Surrogate-model predictions

Q: What does ML-r²SCAN+rVV10 give for cubic PbSe(110) with a monoclinic BaBiO3(010) overlayer?
A: The work of separation per unit area is 0.8 J m-2.

Task: estimate the ML-r²SCAN+rVV10 result for P63/mmc Ti2GaC(0001) on I4122 CdAs2(100) (remark: this method failed a lab check: work of separation).
Answer: work of separation per unit area 3.2 J m-2

Q: What does ML-r²SCAN+rVV10 give for hexagonal CdS(11-20) with a tetragonal Nb3B2(100) overlayer (remark: this method failed a lab check: work of separation)?
A: The work of separation per unit area is 2.2 J m-2.

Q: What does ML-r²SCAN+rVV10 give for tetragonal CuGaS2(101) with a L12 HfIr3(110) overlayer (remark: this method failed a lab check: work of separation)?
A: The work of separation per unit area is 2.5 J m-2.

Q: What does ML-r²SCAN+rVV10 give for P63/mcm Ta5N6(0001) on R-3m PdCoO2(0001)?
A: The work of separation per unit area is 4.8 J m-2.

Task: estimate the ML-r²SCAN+rVV10 result for hexagonal AuSn(10-11) with a rock-salt HgPo(100) overlayer.
Answer: work of separation per unit area 1.1 J m-2

Task: estimate the ML-r²SCAN+rVV10 result for Fm-3m Rh(111) on I4/mmm OsAl2(110) (remark: this method failed a lab check: work of separation).
Answer: work of separation per unit area 5 J m-2

Task: estimate the ML-r²SCAN+rVV10 result for ferroelectric orthorhombic HfO2(110) with a cubic FeRh(110) overlayer (remark: this method failed a lab check: work of separation).
Answer: work of separation per unit area 1.8 J m-2

Q: What does ML-r²SCAN+rVV10 give for zinc-blende BeTe(111)B with a cubic InP(111)A overlayer?
A: The work of separation per unit area is 1.9 J m-2.

Q: What does ML-r²SCAN+rVV10 give for I4/mcm Ir3Si(110) on Fd-3m Si(100) (remark: this method failed a lab check: work of separation)?
A: The work of separation per unit area is 5.5 J m-2.

Task: estimate the ML-r²SCAN+rVV10 result for I4/mmm In(101) on C2/c Ba2ZnO3(001) (remark: this method failed a lab check: work of separation).
Answer: work of separation per unit area 0.9 J m-2

Task: estimate the ML-r²SCAN+rVV10 result for monoclinic BiVO4(010) with a tetragonal TiAl(001) overlayer (remark: this method failed a lab check: work of separation).
Answer: work of separation per unit area 3.4 J m-2